Estimated by a model fitted to DFT

Formula  Theory  Remark  W_sep [J/m²]
rhombohedral RbLuS2(10-14)/orthorhombic CsO(011) interface  ML-estimated r²SCAN+rVV10  -  0.3
P4/mcc TaTe4(100) on I4/mmm Na2HgO2(110)  ML-estimated r²SCAN+rVV10  this method failed a lab check: work of separation  0.3
orthorhombic Mo2C(010)/hexagonal Ru(10-11) interface  ML-estimated r²SCAN+rVV10  -  5.2
wurtzite CuI(10-10)/orthorhombic KO(111) interface  ML-estimated r²SCAN+rVV10  -  0.3
P63/mmc ZrNi3(0001) on Pnma BaCO3(100)  ML-estimated r²SCAN+rVV10  this method failed a lab check: work of separation  0.9
Fm-3m Ir2P(100) on P63/mmc GaSe(0001)  ML-estimated r²SCAN+rVV10  this method failed a lab check: work of separation  1.2
Fm-3m KI(100) on R-3c AlF3(01-12)  ML-estimated r²SCAN+rVV10  -  0.4
F-43m InP(110) on Pca21 HfO2(110)  ML-estimated r²SCAN+rVV10  -  0.9
C2/m NbAs2(10-1) on Fm-3m TaN(100)  ML-estimated r²SCAN+rVV10  -  1.7
Cmcm ScGe2(010) on P6/mmm Li3N(10-10)  ML-estimated r²SCAN+rVV10  this method failed a lab check: work of separation  1.8
P-62m TaN(11-20) on Cmcm VB(010)  ML-estimated r²SCAN+rVV10  -  5.3
hexagonal NbSi2(10-11)/trigonal SrZn2P2(0001) interface  ML-estimated r²SCAN+rVV10  this method failed a lab check: work of separation  1.5
bcc Cr(100)/hexagonal TaB2(10-11) interface  ML-estimated r²SCAN+rVV10  -  3.5
orthorhombic AlInN2(110) [wurtzite (10-10)]/tetragonal NiF2(101) interface  ML-estimated r²SCAN+rVV10  -  1
Hf(0001) on NiGe(111) (MnP structure)  ML-estimated r²SCAN+rVV10  this method has passed no lab check, and failed one on pairs that react  3.8
orthorhombic Hf3AlN(001)/cubic ZnAl2O4(110) interface  ML-estimated r²SCAN+rVV10  this method failed a lab check: work of separation  2.1
tetragonal SrHBr(001)/cubic GaSb(100) interface  ML-estimated r²SCAN+rVV10  -  0.4
orthorhombic Ni2Si(001)/bct In(110) interface  ML-estimated r²SCAN+rVV10  -  2.4
cubic ZrMo2(111)/orthorhombic Si2N2O(110) interface  ML-estimated r²SCAN+rVV10  this method failed a lab check: work of separation  3.2
cubic Laves phase YRh2(111)/tetragonal MnIr(110) interface  ML-estimated r²SCAN+rVV10  -  3.6
tetragonal Cs2HgO2(101)/cubic Mg2Si(111) interface  ML-estimated r²SCAN+rVV10  -  0.9
β-Ta2N(11-2-1)/hcp Er(0001) interface  ML-estimated r²SCAN+rVV10  -  3.5
Fm-3m HgPo(110) on P63/mmc Be(0001)  ML-estimated r²SCAN+rVV10  -  1.1
Sc(0001) coating on MoC(10−10) (tungsten carbide type)  ML-estimated r²SCAN+rVV10  this method has passed no lab check, and failed one on pairs that react  5.3
Cmcm ZrSi2(001) on Pnma LaRhO3(110)  ML-estimated r²SCAN+rVV10  this method failed a lab check: work of separation  2.8
hexagonal BaAg5(0001)/face-centered cubic Pt(110) interface  ML-estimated r²SCAN+rVV10  -  3.2
cubic Laves phase MgCu2(100)/tetragonal Zr3Te(100) interface  ML-estimated r²SCAN+rVV10  -  2.5
orthorhombic Zr3AlN(010)/cubic BaMoO3(110) interface  ML-estimated r²SCAN+rVV10  -  2.8
sillenite-type Bi12GeO20(100)/cubic BaS(100) interface  ML-estimated r²SCAN+rVV10  -  0.8
cubic YIr2(111)/cubic PtSn2(111) interface  ML-estimated r²SCAN+rVV10  -  2.5
tetragonal Cr5B3(101)/cubic MgAg(110) interface  ML-estimated r²SCAN+rVV10  -  2.9
hexagonal Tb(10-10)/hexagonal YB2(10-11) interface  ML-estimated r²SCAN+rVV10  -  2.5